# Output of a DFT surrogate for materials that may not exist

crystal, symmetry, functional, imaginary part of the interband dielectric function at 2 eV
MgRuGa, P4/nmm, ML-r2SCAN, 17